ML estimates (not calculations):

ML-r²SCAN shifted to the HSE06 gap run on AgGaO2 in R3m finished: refractive index n (λ → ∞) = 2.2
ML-r²SCAN+rVV10 shifted to the HSE06 gap run on LiSc2PSe2 in P-3m1 finished: refractive index n (λ → ∞) = 3.0
ML-r²SCAN+rVV10 shifted to the HSE06 gap run on CrFeCs₂Se₄ in Fddd, #70 finished: refractive index n (λ → ∞) = 2.4
ML-r²SCAN shifted to the HSE06 gap run on NiHoS₂ in Pnma, #62 finished: refractive index n (λ → ∞) = 3.0
ML-r²SCAN shifted to the HSE06 gap run on CaOHCl in P6₃mc, #186 finished: refractive index n (λ → ∞) = 1.7
ML-r²SCAN shifted to the HSE06 gap run on CdAmSbTe₂Cl₄ in P1, #1 finished: refractive index n (λ → ∞) = 2.6
ML-r²SCAN shifted to the HSE06 gap run on MnCa₃BaSb₄F₁₆ in P4/nmm, #129 finished: refractive index n (λ → ∞) = 1.8
ML-r²SCAN shifted to the HSE06 gap run on Ti₂O₃F₂ in P1̄, #2 finished: refractive index n (λ → ∞) = 2.1
ML-r²SCAN shifted to the HSE06 gap + SOC run on FrHgKTe in F4̄3m, #216 finished: refractive index n (λ → ∞) = 2.6
ML-r²SCAN shifted to the HSE06 gap run on HgSrO₂ in P3₁21, #152 finished: refractive index n (λ → ∞) = 2.0
ML-r²SCAN+rVV10 shifted to the HSE06 gap run on W₂V₃Ti₅N₃O₃₁ in Imm2, #44 finished: refractive index n (λ → ∞) = 2.0
ML-r²SCAN+U shifted to the HSE06 gap run on FeTl₆Cl₈ in I4/mmm, #139 finished: refractive index n (λ → ∞) = 2.0